# Learned estimates of DFT results for materials that may not exist

| crystal | space group | method | remark | estimated bandgap [eV] |
|---|---|---|---|---|
| RbNp₄O₁₂ (rubidium neptunium oxide) | Im3̄m | ML-HSE | - | 1.44 |
| Ca₃Mn₂O₅F₂ | I4/mmm | ML-HSE | - | 1.94 |
| C10H18Sb2MoO8 | P21/c | ML-HSE | - | 3.77 |
| PdHf₆Mo₁₁O₄₈ (palladium hafnium molybdenum oxide) | Cm | ML-HSE | - | 2.45 |
| C₆H₄Cl₈Sb₂P₄ | P2₁/c | ML-HSE | - | 3.12 |
| hilgardite (Ca₂B₅O₉Cl·H₂O) | Cc | ML-G0W0 with spin-orbit coupling | - | 8.75 |
| Mg₂As₂O₇ | P2₁ | ML-DD-r2SCANH with spin-orbit coupling | - | 7.57 |
| TmTaIn14Si3 | Pmn21 | ML-HSE | 4f levels left out | 0.00 |